ML-r2SCAN with hybrid band edges predicts that amorphous Zn1O0.73N0.18 on Ga2AsP (remark: a learned potential made the glass; this method failed a lab check) has an electron barrier of -0.8 eV.